Machine-learning estimates for materials that may not exist:

[ML-r²SCAN] Pt3CTe (P-3m1): R at λ = 633 nm = 57.2 %
[ML-r²SCAN] Bi₂PbO₄ (P2, #3): crystal density = 8.59 g/cm³
[ML-r²SCAN] Sr2CaN2 (Pna21), (100) surface: predicted surface gap = 0.52 eV
[ML-r2SCAN+rVV10] Zn₂MgTe₂S (Imm2, #44), evaluated at temperature T = 300 K: LTC along the c-axis = 9.0 W m⁻¹ K⁻¹
[ML-r2SCAN+U] V₂As₃W₂O₁₆ (P1̄, #2): hydrostatic bulk modulus = 58 GPa
[ML-r²SCAN] Au₈Rh₄Cu₅Mg₅Sr₂ (P4/mmm, #123): single-crystal elastic constant C13 = 86 GPa
[ML-r²SCAN] BeAs₂ (C2/c, #15): single-crystal elastic constant C66 = 63.7 GPa
[ML-r2SCAN+rVV10 with HSE06 band edges] tetragonal LiOH(001)/zinc-blende ZnTe(110) junction: CBO (LiOH relative to ZnTe) = 3.53 eV